compound	space group	case	theory	remark	transition level above valence band (0/-1) [eV]
MgO	Fm-3m	N on O's site	ML-PBE0	further charges may be stable	2.9
monoclinic BaAsSe3	P2_1/c	N incorporated on the Se sublattice (N(Se))	ML-hybrid DFT (HSE06)	further charges may be stable	0.9
Pr2O2S	P-3m1	N on O's site	ML-hybrid DFT (HSE06)	further charges may be stable; 4f levels left out	1.3
trigonal Mo2W4Se3S9	P3m1	S vacancy defect (Vac(S))	ML-DD-RSH-CAM	further charges may be stable	1.0
tetragonal AgCd2AlS4	I-42m	Ag vacancy defect (Vac(Ag))	ML-DD-RSH-CAM	further charges may be stable	0.5
AgMg2AlTe4	I-42m	Ag vacancy	ML-r²SCAN+rVV10 with HSE06 band edges	further charges may be stable	0.3
tetragonal CuZn2AlSe4	I-42m	N incorporated on the Se sublattice (N(Se))	ML-DD-RSH-CAM	further charges may be stable	1.2
orthorhombic Hf2Si6Ge16Sb2Se51	Pmmm	vanadium incorporated on the Ge sublattice	ML-hybrid DFT (HSE06)	further charges may be stable	0.7
monoclinic Ga3TlN4	Cm	Tl vacancy defect (Vac(Tl))	ML-hybrid DFT (HSE06)	further charges may be stable	1.2
cubic barium sulphide	Fm-3m	N incorporated on the S sublattice (N(S))	ML-hybrid DFT (HSE06)	further charges may be stable	2.1
monoclinic tin(IV) sulfide	P2_1/c	Al incorporated on the Sn sublattice (Al(Sn))	ML-r²SCAN+rVV10 with HSE06 band edges	further charges may be stable	0.9
rhombohedral Li4Ta3NbO12	R3	Pa incorporated on the Nb sublattice (Pa(Nb))	ML-DD-RSH-CAM	further charges may be stable	2.2
MgZnSn2As4	I-4	C on As's site	ML-r²SCAN+rVV10 with HSE06 band edges	further charges may be stable	0.0
monoclinic Nd2Bi3SbSe2S7	P2_1/m	Bi on the S site (Bi(S))	ML-r²SCAN+rVV10 with HSE06 band edges	further charges may be stable; 4f levels left out	0.5
orthorhombic gallium sesquisulfide	Imm2	In incorporated on the Ga sublattice (In(Ga))	ML-r²SCAN with HSE06 band edges	further charges may be stable	2.3
tetragonal GaAlAs2	I-42d	Mg incorporated on the Ga sublattice (Mg(Ga))	ML-hybrid DFT (HSE06)	further charges may be stable	0.0
MgZnSeS	R3m	Se vacancy	ML-r²SCAN with HSE06 band edges	further charges may be stable	2.8
orthorhombic NbBSe4	Cmm2	Se on the Nb site (Se(Nb))	ML-hybrid DFT (HSE06)	further charges may be stable	0.7
orthorhombic Fe6Cu2Te5W4O17	Cmmm	N incorporated on the O sublattice (N(O))	ML-hybrid DFT (HSE06)	further charges may be stable	0.1
trigonal Ca3Al3NbSi2S14	P321	Nb vacancy defect (Vac(Nb))	ML-hybrid DFT (HSE06)	further charges may be stable	1.2
BaZrO3	I4/mcm	Cr on Zr's site	ML-DD-RSH-CAM	further charges may be stable	2.0
tetragonal In5As4P	I-4	P self-interstitial (P(i))	ML-r²SCAN+rVV10 with HSE06 band edges	further charges may be stable	0.7
tetragonal AlAsS4	P-42c	Si incorporated on the Al sublattice (Si(Al))	ML-hybrid DFT (HSE06)	further charges may be stable	2.4
trigonal K3NaP2O6F2	P-3m1	F vacancy defect (Vac(F))	ML-hybrid DFT (HSE06)	further charges may be stable	5.1